Machine-learning estimates, not calculations

Formula & Symmetry & Case & Method & Remark & Result \\
\hline
4H-SiC & - & defect pair of F at the Si position and Pd at the Si position & estimated HSE06 & shallow levels aren't counted & (2-/3-) triple acceptor level below the conduction band 0.3 eV \\
fluorite CaF$_{2}$ & - & defect pair of Zr at the Ca position and the N interstitial & ML-predicted HSE06 & shallow levels aren't counted & (4+/3+) transition level below the conduction band 7.8 eV \\
monoclinic ZrO$_{2}$ & P2$_{1}$/c & defect pair of As at the O position and the Fe interstitial & ML-predicted HSE06 & shallow levels aren't counted & (-/2-) double acceptor level above the valence band 5.13 eV \\
tetragonal SnO & - & Hf diffusing interstitially, neutral & ML-predicted r2SCAN & - & migration barrier 1.4 eV \\
sinoite (Si$_{2}$N$_{2}$O) & - & defect pair of C at the N position and the Fe interstitial & ML-HSE06 & shallow levels aren't counted & (0/-) acceptor level above the valence band 4.7 eV \\
monoclinic HfO2 & P21/c & Sr on Hf's site next to interstitial K & estimated HSE06 & - & pair binding energy (Fermi level in the middle of the gap, isolated defects minus complex) 0.72 eV \\
monoclinic ordered Hf$_{0.5}$Zr$_{0.5}$O$_{2}$ & Pc & defect pair of Mg at the Zr position and Zn at the Zr position, chemically ordered alloy & surrogate HSE06 & - & pair binding energy ($\mathrm{Mg_{Zr}}^{+}$ + $\mathrm{Zn_{Zr}}^{0}$ -> ($\mathrm{Mg_{Zr}}$-$\mathrm{Zn_{Zr}}$)$^{+}$, isolated defects minus complex) 1.24 eV \\
molybdenite (MoS$_{2}$) & P6$_{3}$/mmc & defect pair of Ag at the Mo position and C at the S position & ML-predicted HSE06 & - & pair binding energy ($\mathrm{Ag_{Mo}}^{0}$ + $\mathrm{C_{S}}^{0}$ -> ($\mathrm{Ag_{Mo}}$-$\mathrm{C_{S}}$)$^{0}$, isolated defects minus complex) 1.07 eV \\